Task: estimate the ML-r2SCAN+U result for Rb2KCrF6 (I4/m).
Answer: m_h* 34 m0

Task: estimate the ML-r²SCAN result for LaCuAl11 (C2/m).
Answer: B_0 87 GPa